A fitted model's guesses for possibly hypothetical materials.

Task: estimate the ML-r2SCAN result for HoB3 in #166.
Answer: imaginary part of the interband dielectric function at 0.75 eV 35

Q: What does ML-r2SCAN + SOC give for ZrCsFr2OF5 in #107?
A: The spin-splitting coefficient αVB is 0.084 eV Å.

Task: estimate the ML-r2SCAN result for MoCaO in #123.
Answer: FM stabilisation energy against the most favourable competing order -4 meV per magnetic atom

Q: What does ML-r2SCAN+U give for CoLaSr2O5 (20-1) in #11?
A: The predicted surface band gap is 1.5 eV.